crystal & space group & case & method & remark & result \\
\hline
As3In3Po6S6Zr2 & Cmcm, No. 63 & - & ML-r²SCAN+rVV10 & - & estimated electronic band gap 0.19 eV \\
FH13N2O3Si15 & Pnma, No. 62 & - & ML-r²SCAN+rVV10 & - & electron band mass 1.81 m_e \\
GaAs0.5Sb0.5/InAs heterostructure on a (110) Al0.4375Ga0.5625As substrate & - & - & ML-HSE06 + spin-orbit coupling & this method failed a lab check & band offset CBM(InAs) − CBM(GaAs0.5Sb0.5) -0.60 eV \\
F24PtV5 & P-1, No. 2 & calculated at 300 K & ML-r²SCAN+rVV10 & - & isotopically pure κph 1.58 W/mK \\
Li(110) on top of Li2O(111) & - & - & ML-r²SCAN+rVV10 & this method failed a lab check & interfacial work of separation 0.42 J/m^2 \\
AuCdCuGeSe4 & P1, No. 1 & V_Au defect & ML-r²SCAN with HSE06 band edges & further charges may be stable & acceptor ionization energy (0/-1) 0.03 eV \\
CaNi3O7 & Pnma, No. 62 & - & ML-PBEsol+U & - & ε(0) 12.7 \\
Al2BaGe2O8 & P21/c, No. 14 & - & ML-r²SCAN & - & directionally averaged lattice thermal conductivity κl at 300 K for a monoisotopic composition (Peierls–Boltzmann equation, r2SCAN) 3.14 W/mK \\
amorphous 96SiO2·4ZnO & - & - & ML-r²SCAN+rVV10 & a learned potential made the glass & density ρ 2.27 g/cm³ \\
Ca7GeN5P & P213, No. 198 & neutral V_Ca defect, in the calcium-rich limit & ML-r²SCAN & - & formation enthalpy 4.08 eV \\
P2Pu6Se3Sn & C2/m, No. 12 & - & ML-r²SCAN & - & plasma energy ħω_p 1.05 eV \\
orthorhombic LaAsTe(101) on cubic antiperovskite Ca3PN(110) & - & - & ML-r²SCAN+rVV10 & this method failed a lab check & interfacial work of separation 1.00 J/m^2 \\
ScNi2Ga on an AlGaN2(0001) substrate & - & - & ML-r²SCAN with HSE06 band edges & this method failed a lab check & Schottky barrier Φn 1.57 eV \\
Al3OsTb & Pm-3m, No. 221 & - & ML-r²SCAN & - & bulk resistivity at room temperature 35.6 μΩ cm \\
AgBSe3Zn & Pna21, No. 33 & - & ML-r²SCAN+rVV10 & - & electron band mass 0.204 m_e \\
amorphous Ti5Se58S37 & - & - & ML-r²SCAN & a learned potential made the glass & zero-frequency dielectric constant 7.21 \\